Machine-learning estimates, not calculations

- zinc-blende GaAs (space group F-43m), As on Ga's site next to a vacancy of As: surrogate HSE06 hybrid DFT (remark: shallow levels aren't counted) donor level (+1/0) above E<sub>v</sub> 0.9 eV
- orthorhombic HfO<sub>2</sub> (space group Pca2<sub>1</sub>), Nb–Mg complex (Nb<sub>Hf</sub>–Mg<sub>Hf</sub>): surrogate HSE06 hybrid DFT (remark: shallow levels aren't counted) double donor level (+2/+1) above E<sub>v</sub> 0.61 eV